A fitted model's guesses for real and hypothetical materials (not first-principles results)

With ML-HSE06 with spin–orbit coupling, we obtain for In₀.₀₆₂₅Al₀.₇₅Ga₀.₁₈₇₅Sb/In₀.₁₂₅Al₀.₁₂₅Ga₀.₇₅As on ZnS₀.₄Te₀.₆(110) (remark: this method failed a lab check) a valence band offset (In₀.₀₆₂₅Al₀.₇₅Ga₀.₁₈₇₅Sb relative to In₀.₁₂₅Al₀.₁₂₅Ga₀.₇₅As) of 0.74 eV.
Calculations on CdS/AlAs0.75P0.25 on Hg0.1875Zn0.8125S(110) with ML-HSE06 with spin–orbit coupling (remark: this method failed a lab check) yield a valence band offset (CdS relative to AlAs₀.₇₅P₀.₂₅) of -0.88 eV.
With ML-HSE06 with spin–orbit coupling, we obtain for GaAsP (12.5% P)/Al₀.₈₁₂₅Ga₀.₁₈₇₅As₀.₂₅Sb₀.₇₅ on GaAs(001) (remark: this method failed a lab check) a valence band offset (GaAs₀.₈₇₅P₀.₁₂₅ relative to Al₀.₈₁₂₅Ga₀.₁₈₇₅As₀.₂₅Sb₀.₇₅) of -0.62 eV.
With ML-HSE06 with spin–orbit coupling, we obtain for AlAs0.875P0.125/Al0.4375Ga0.5625As on Al0.5Ga0.5As(001) (remark: this method failed a lab check) a valence band offset (AlAs₀.₈₇₅P₀.₁₂₅ relative to Al₀.₄₃₇₅Ga₀.₅₆₂₅As) of -0.38 eV.
Calculations on Ge/Si0.59375Ge0.40625 on GaAs(001) with ML-HSE06 with spin–orbit coupling (remark: this method failed a lab check) yield a valence band offset (Ge relative to Si₀.₅₉₃₇₅Ge₀.₄₀₆₂₅) of 0.40 eV.
Calculations on SiGe (87.5% Ge)/ZnSSe (87.5% Se) on In₀.₁₈₇₅Al₀.₈₁₂₅As(001) with ML-HSE06 with spin–orbit coupling (remark: this method failed a lab check) yield a valence band offset (Si₀.₁₂₅Ge₀.₈₇₅ relative to ZnS₀.₁₂₅Se₀.₈₇₅) of 1.45 eV.
Calculations on GaAs/AlGaAs (68.75% Al) on AlAs₀.₈₇₅Sb₀.₁₂₅(001) with ML-HSE06 with spin–orbit coupling (remark: this method failed a lab check) yield a valence band offset (GaAs relative to Al₀.₆₈₇₅Ga₀.₃₁₂₅As) of 0.41 eV.
With ML-HSE06 with spin–orbit coupling, we obtain for SiGe (87.5% Ge)/GeSn (6.25% Sn) on Si(001) (remark: this method failed a lab check) a valence band offset (Si₀.₁₂₅Ge₀.₈₇₅ relative to Ge₀.₉₃₇₅Sn₀.₀₆₂₅) of -0.28 eV.